# Surrogate-model predictions for real and hypothetical materials (not simulated directly)

Calculations on La₂CaPd₄Bi₃ (P-4m2, #115) with ML-r2SCAN+rVV10 yield an electronic density of states N(E_F) with SO coupling of 0.46 per eV per atom.
Calculations on KNi(CO3)2 (C2/c) with ML-r2SCAN+U yield a density ρ of 3.1 g cm⁻³.
With ML-r2SCAN+rVV10 and r2SCAN, we obtain for Ag₂Sc₂Se₃S (C2, #5) a maximum thickness-mode electromechanical coupling coefficient k_t² of 0.6 %.
Calculations on the Pb(001)/B-terminated VB₂(0001) (aluminium diboride structure) interface with ML-r2SCAN+rVV10 (remark: this method failed a lab check) yield a contact angle of 0 deg.
Calculations on Ba₆I₃N₂F₃ (Cm, #8) with ML-r2SCAN+rVV10 yield a formation energy per atom including spin-orbit coupling of -2.3 eV per atom.
Calculations on Ba2CoGe2O7 (P-421m) with ML-r2SCAN+U yield a spin-wave bandwidth of 1.7 meV.
Calculations on NiZn8Ga2 (Imm2) with ML-DFT-r2SCAN yield a plasma frequency along the direction where it is lowest of 5.2 eV.
Calculations on Al₆Zn₂₂Ni₃Ir₂ (P-3m1, #164) with ML-DFT-r2SCAN yield a spectral width of the hyperbolic regime of 0.00 eV.
Calculations on RaHfPo₃ (P-1, #2) with ML-r2SCAN+rVV10 shifted to the HSE06 gap yield a direct optical absorption onset E_onset at 1 μm⁻¹ of 0.6 eV.
With ML-DFT-r2SCAN, we obtain for Ba2TiGa7 (P21/m) an atomic volume of 23 Å^3/atom.
Calculations on Ba₂SrCu₄P₂ (P3m1, #156) with ML-DFT-r2SCAN yield an optical absorption per unit volume of a small spherical particle in water between 700 and 1350 nm of 7.1 μm²/μm³.
Calculations on Fd-3m NdMg2(111) on Fm-3m Au(111) with ML-r2SCAN+rVV10 yield a shortest nearest-neighbour distance across the interface of 2.7 Å.